Properties predicted by machine learning for known or invented materials (not first-principles results):

ML-r2SCAN+rVV10 gives amorphous As45Sb18Se29S8 (remark: a learned potential made the glass) an energy of formation of -0.01 eV atom⁻¹. ML-r²SCAN predicts that orthorhombic MgGdCsO<sub>3</sub> (space group #63) has a B<sub>0</sub> of 57 GPa.